We used a machine-learned model to estimate what the named method would give for every value below; these are not calculations or measurements. Some random noise has been added.

The short answer is that the ML-estimated HSE Eb (neutral defects, positive if bound) for the Si_O–Fe_i complex in C-type Sc2O3 is 3.51 eV.
The ML-estimated r²SCAN prediction for the dopant segregation energy of the chromium interstitial placed at the GdSi (FeB type)-on-Ge(001) interface (remark: an idealized interface) is -3.4 eV.
For Au(001) deposited over hydrogen at a dose of 8.4e14 cm^-2 on NiGe(011) (MnP type) (remark: this method has passed no lab check, and failed one on pairs that react), we find the ML-estimated r2SCAN+rVV10 work of adhesion (energy per area to part the interface into relaxed surfaces, leaving the impurity where the energy is lower) to be 1.7 J m⁻².
Question: For the Hf(0001)-on-HfO2(111) (baddeleyite structure) interface carrying 8.2 boron atoms per square nanometre (remark: this method failed a lab check: a work of adhesion's change between two substrates), what is the work of separation after relaxation in ML-estimated r2SCAN+rVV10? Answer: about 1.9 J m⁻².
In the case of substitutional bismuth at an interface site in the Pt2Ge/Ge(111) stack (remark: an idealized interface), the bulk-to-interface segregation energy from ML-estimated r²SCAN is -1.2 eV.
The ML-estimated HSE trap binding energy (last interstitial only, all species neutral, positive if trapped) for an interstitial platinum atom added to a complex of one vacancy and one Mg on adjoining lattice sites in diamond-cubic Ge (Fd-3m) is about 2.7 eV.
The entry for a defect pair of gold at an interstitial site and fluorine at an interstitial site in Si-I records the ML-estimated HSE pair binding energy (> 0 is attractive) for neutral defects as about 0.94 eV.
With exchange and correlation described by ML-estimated r²SCAN, the interfacial segregation energy for the CoSi/Si(111) heterointerface hosting substitutional sulfur on the Si site (remark: an idealized interface) is about -2.2 eV.
Next is phosphorus on the Si sublattice at an interface site in the Ti (hcp)/Si(001) stack (remark: an idealized interface), where ML-estimated r²SCAN puts the segregation energy (minimum dopant energy over interface sites minus its energy within the semiconductor) at about -1.23 eV.
We consider a cluster of three Ga and one In substituted next to a vacancy in Ge (germanium) (remark: all defects neutral), for which the ML-estimated HSE overall binding energy is 2.93 eV.
For Sn(100) on W-terminated W2B(001) (CuAl2 type) with an amount of boron equivalent to 0.60 ML trapped beneath the film (remark: not checked against measurements), ML-estimated r²SCAN gives the work of adhesion (energy per area to part the interface into relaxed surfaces, leaving the impurity where the energy is lower) as 1.9 J m⁻².
The segregation energy per dopant atom obtained with ML-estimated r²SCAN for substitutional tellurium in the interfacial region of Ta/Si(110) (remark: an idealized interface) is about -1.9 eV.
Estimated binding energy (positive if they attract) (between neutral defects) for a nearest-neighbor Al_i–H_Te pair in zincblende zinc telluride (ML-estimated HSE): 2.42 eV.
